Output of a DFT surrogate for known or invented materials (not simulated directly).

ML-HSE06 run on amorphous silicon strontium scandium oxynitride (Si0.5Sr0.45Sc0.05O1.413N0.074) (remark: a learned potential made the glass) finished: estimated gap with tail states = 4.8 eV
ML-r²SCAN run on Ag3TaCl8 in I-42m finished: hole mass = 1.8 m_e
ML-RPBE run on Ta2Re2C2N in P6_3/mmc, #194, (10-12) face finished: adsorption energy of H by RPBE = -0.8 eV
ML-r²SCAN run on Ga in I41/amd, dilute Ge solute finished: heat of solution from its element = 0.5 eV